# Learned estimates of DFT results for real and hypothetical materials (not first-principles results)

[ML-r²SCAN] Sr6N3H2Cl (P-3m1): mass density = 4.02 g/cm^3